Surrogate-model predictions

surrogate HSE06 run on monoclinic ZrO2 (space group P21/c), B on Zr's site next to interstitial K finished: E_bind (Fermi level in the middle of the gap, energy released on pairing) = 1.3 eV
surrogate HSE06 run on diamond cubic Si, pair made of interstitial vanadium and interstitial silicon finished: E_bind (neutral pair from neutral constituents, energy released on pairing) = 2.46 eV
estimated HSE06 run on hexagonal BN, pair made of interstitial potassium and a nitrogen-site vacancy (remark: shallow levels aren't counted) finished: (+/0) CTL below the CBM = 2.98 eV
ML-estimated HSE06 run on HfO2 (space group Pca21), As on Hf's site next to interstitial F finished: E_bind ((As(Hf)–F(i)) (q = 0) formed from As(Hf) (q = +1) + F(i) (q = -1), energy released on pairing) = 0.62 eV
ML-HSE06 run on Hf1 O4 Zr1 (space group Pc), pair made of strontium on the hafnium site and beryllium on the zirconium site, chemically ordered alloy (remark: shallow levels aren't counted) finished: (0/−) CTL above the VBM = 1.4 eV
ML-HSE06 run on hexagonal La2O3, pair made of interstitial copper and chlorine on the oxygen site finished: E_bind ((Cl(O)–Cu(i)) (q = +2) formed from Cl(O) (q = +1) + Cu(i) (q = +1), energy released on pairing) = 0.24 eV
ML-HSE06 run on 2H-AlN, pair made of an aluminum-site vacancy and tungsten on the aluminum site finished: E_bind (neutral pair from neutral constituents, energy released on pairing) = 5.48 eV
surrogate r2SCAN run on fcc Ir, diffusion of the Re(Ir)-V(Ir) complex finished: migration barrier = 2.65 eV
ML-predicted HSE06 run on wurtzite GaN, pair made of yttrium on the gallium site and aluminum on the gallium site finished: E_bind (neutral pair from neutral constituents, energy released on pairing) = 0.03 eV
ML-estimated HSE06 run on cubic BAs, pair made of a boron-site vacancy and molybdenum on the boron site finished: E_bind (neutral pair from neutral constituents, energy released on pairing) = 2.64 eV
estimated HSE06 run on Cu2 O1 (space group Pn-3m), pair made of antimony on the copper site and indium on the copper site (remark: shallow levels aren't counted) finished: (+/0) CTL above the VBM = 1.28 eV
ML-predicted HSE06 run on tetragonal SrTiO3, pair made of interstitial fluorine and nitrogen on the oxygen site (remark: shallow levels aren't counted) finished: (4+/3+) CTL above the VBM = 1.19 eV